{"compound": "monolayer BiOBr on Au(110)", "method": "ML-r²SCAN+rVV10", "unrelaxed work of adhesion [J m⁻²]": 0.5}
{"compound": "monolayer SnS2 on Sn(100)", "method": "ML-r²SCAN+rVV10", "unrelaxed work of adhesion [J m⁻²]": 0.4}
{"compound": "1L-WSi2N4/Ti2CCl2 interface", "method": "ML-r²SCAN+rVV10", "unrelaxed work of adhesion [J m⁻²]": 0.3}
{"compound": "1L-SnO/VTe2 interface", "method": "ML-r²SCAN+rVV10", "unrelaxed work of adhesion [J m⁻²]": 0.2}
{"compound": "1L-Sb2Te3/TaN(110) interface", "method": "ML-r²SCAN+rVV10", "unrelaxed work of adhesion [J m⁻²]": 3.0}
{"compound": "1L-GaS/Ag(110) interface", "method": "ML-r²SCAN+rVV10", "unrelaxed work of adhesion [J m⁻²]": 0.5}
{"compound": "1L-GeS/Pt(111) interface", "method": "ML-r²SCAN+rVV10", "unrelaxed work of adhesion [J m⁻²]": 2.3}
{"compound": "monolayer BiOI on ZrSiTe", "method": "ML-r²SCAN+rVV10", "unrelaxed work of adhesion [J m⁻²]": 0.2}
{"compound": "1L-PtTe2/Zn(10-10) interface", "method": "ML-r²SCAN+rVV10", "unrelaxed work of adhesion [J m⁻²]": 0.5}
{"compound": "1L-GaTe/W(111) interface", "method": "ML-r²SCAN+rVV10", "unrelaxed work of adhesion [J m⁻²]": 3.3}
{"compound": "1L-BiOCl/Rh(111) interface", "method": "ML-r²SCAN+rVV10", "unrelaxed work of adhesion [J m⁻²]": 0.6}
{"compound": "1L-WSe2/Sb(01-12) interface", "method": "ML-r²SCAN+rVV10", "unrelaxed work of adhesion [J m⁻²]": 0.3}